None of the values below was calculated or measured; each is a machine-learned estimate of what the named method would yield. Some random noise has been added.

In the case of a defect pair of La at the Zn position and a Pt interstitial in OZn, the pairing energy (> 0 is attractive) for neutral defects from ML-HSE06 is about 0.9 eV.
With ML-HSE06, the binding energy of the complex (neutral defects, positive if bound) for a nickel–carbon defect pair (Ni_Ga–C_O) in monoclinic gallium oxide is 0.11 eV.
The ML-HSE06 data give the neutral-interstitial binding energy for platinum at an interstitial site bound to a single Zn2V defect in diamond-cubic Ge (Fd-3m) as about 3.3 eV.
Based on ML-r2SCAN+rVV10, the film-substrate work of separation (including relaxation, with the impurity remaining on the surface where it is more stable) for Al(111) bonded to C40-type TaSi2(11-21) with nitrogen at 0.56 monolayer coverage in between (remark: this method has passed no lab check, and failed one on pairs that react) is estimated at 1.6 J m-2.
The ML-HSE06 pair binding energy (positive = bound) for neutral pair from neutral constituents for a vacancy of W next to interstitial B in 2H-WS2 (P63/mmc) is 3.8 eV.
Going by ML-r2SCAN, the solute segregation energy (energy with the dopant at its preferred interface site less that with it in the semiconductor) for the Ga_Si substitutional defect at an interface site in the Nb3Rh/Si(001) stack (remark: an idealized interface) should be about -1.0 eV.
Note on the Mg_Ga–Ni_Ga center in zinc-blende gallium antimonide: binding energy (positive if they attract) (between neutral defects) with ML-HSE06 is 0.3 eV.
[ML-HSE06] The binding energy (positive if they attract) (between neutral defects) for the (Ta_i–Ti_i) defect complex in diamond-cubic Ge is about 1.5 eV.
Checked the ML-HSE06 binding energy E_b for neutral defects (> 0 is attractive) for vanadium at a substitutional site complexed with ruthenium at a substitutional site in germanium (Ge) and got 2.06 eV.
Our ML-HSE06 estimate of the E_bind for neutral defects (energy cost of separating the pair) for a complex of Zr on the Ti site and an interstitial Mo atom in anatase (TiO2) is 0.38 eV.
The predicted pairing energy (neutral defects, energy cost of separating the pair) for the beryllium–zirconium complex (Be<sub>Zn</sub>–Zr<sub>i</sub>) in wurtzite ZnO (P6<sub>3</sub>mc), using ML-HSE06, is 0.7 eV.
The predicted binding energy of the complex (neutral defects, isolated defects minus complex) for Sc$_{\mathrm{i}}$-C$_{\mathrm{i}}$ in zinc-blende SiGe (F-43m, no. 216, chemically ordered alloy), using ML-HSE06, is 1.9 eV.
[ML-r2SCAN] The interfacial dopant segregation energy for an interstitial boron atom at the TiAl/Si(110) interface (remark: an idealized interface) is -4.3 eV.
Within ML-HSE06, the E$_{bind}$ (positive means attraction) for neutral defects for the Au-Ag pair (Au$_{Ti}$–Ag$_{i}$) in antiferrodistortive SrTiO$_{3}$ comes to 2.79 eV.
ML-HSE06 predicts the binding energy Eb (neutral defects, positive means attraction) for the Mn-Zr pair (Mn_i–Zr_i) in In1 P1 to be 1.8 eV.
According to ML-HSE06, the binding energy E_b (> 0 is attractive) for neutral pair from neutral constituents for the yttrium-sodium pair (YGe–NaGe) in zinc blende SiGe (alloy in an ordered configuration) equals 2.8 eV.
Estimated relaxed work of adhesion for a layer of Ru(0001) on a substrate of HfO2(111) (baddeleyite type) with a sheet density of 8.2e14 oxygen atoms per cm² sandwiched between them (remark: this method failed a lab check: a work of adhesion's change between two substrates) (ML-r2SCAN+rVV10): 1.2 J m-2.
System: carbon at a site normally held by Si located at the Si(001)/Ag3Sn boundary (remark: an idealized interface); functional: ML-r2SCAN; energy of segregation (dopant at the optimal interface site minus dopant in the semiconductor): -0.4 eV.
